Estimates for ideal, clean interfaces

ML-r²SCAN+rVV10 gives a film of ThP(100) (Fm-3m) on Ti3InN(100) (Pm-3m) a work of separation of 3.15 J/m^2. ML-r²SCAN+rVV10 predicts that P63/mmc Nb2AlC(0001) on Cmcm ScSi(111) has a work of separation of 3.88 J/m^2. ML-r²SCAN+rVV10 predicts that Pm-3m Pd3Sn(111) on Fd-3m C(111) (remark: this method failed a lab check: work of separation) has a work of separation of 3.77 J/m^2. ML-r²SCAN+rVV10 gives a film of NiB(010) (Cmcm) on Mo3B2(201) (P4/mbm) a work of separation of 3.68 J/m^2. ML-r²SCAN+rVV10 gives a film of TaC(100) (Fm-3m) on Zr5Te6(11-20) (P-3m1) a work of separation of 1.7 J/m^2. ML-r²SCAN+rVV10 gives a film of Al(100) (Fm-3m) on LaPt2(100) (Fd-3m) a work of separation of 3.26 J/m^2. ML-r²SCAN+rVV10 gives Ce(111) on top of β-YF3-structured YF3(001) (remark: this method failed a lab check: a work of adhesion's change between two substrates) a work of separation of 1.2 J/m^2. ML-r²SCAN+rVV10 predicts that a film of Pd(100) (Fm-3m) on Ca2PI(10-14) (R-3m) (remark: this method failed a lab check: work of separation) has a work of separation of 1.99 J/m^2. ML-r²SCAN+rVV10 predicts that a film of Tm(0001) (P63/mmc) on Ni2In3(0001) (P-3m1) has a work of separation of 2.88 J/m^2. ML-r²SCAN+rVV10 predicts that a film of Cd(0001) (P63/mmc) on Cu3Al(100) (Pmmn) has a work of separation of 1.72 J/m^2. ML-r²SCAN+rVV10 gives a film of PtGe2(010) (Pnnm) on YZn(110) (Pm-3m) a work of separation of 2.54 J/m^2. ML-r²SCAN+rVV10 gives a film of TaP(103) (I41md) on Au(111) (Fm-3m) a work of separation of 1.79 J/m^2. ML-r²SCAN+rVV10 gives a film of Cu(111) (Fm-3m) on Ni2In3(0001) (P-3m1) a work of separation of 2.3 J/m^2. ML-r²SCAN+rVV10 predicts that Al(001) on top of B-type pentoxide-structured Nb2O5(111) (remark: this method failed a lab check: a work of adhesion's change between two substrates) has a work of separation of 1.37 J/m^2. ML-r²SCAN+rVV10 predicts that Fm-3m CaO(100) on P-3m1 Nd2O3(0001) has a work of separation of 0.85 J/m^2. ML-r²SCAN+rVV10 gives a film of YPt2(111) (Fd-3m) on Al2TiO5(010) (Cmcm) (remark: this method failed a lab check: work of separation) a work of separation of 1.83 J/m^2.